# Machine-learning estimates for real and hypothetical materials

According to ML-HSE06, the vanadium vacancy ($\mathrm{Vac_{V}}$) in VLi$_3$Cs$_6$Se$_6$S$_4$ (R3m, No. 160) (remark: further charges may be stable) has a trap level E$_t$ − E$_v$ (1-/0) of 1.2 eV.
At the ML-PBEsol level, Au$_3$GaSc$_2$Mg$_5$ (P-1, No. 2) shows a modulus of rigidity of 29 GPa.